Estimated by a model fitted to DFT

diamond-cubic carbon (space group Fd-3m), antimony hopping between interstitial positions, charge state -1 | ML-estimated r2SCAN | migration barrier: 5.99 eV